Approximate values from a learned model (not simulated directly)

At the ML-r2SCAN level, AgPd$_3$Mn (#11) shows a modulus of elasticity in shear of 49 GPa.
According to ML-r2SCAN, ReZr$_8$Hf$_7$O$_{32}$ (#121) has a modulus of elasticity in shear of 64 GPa.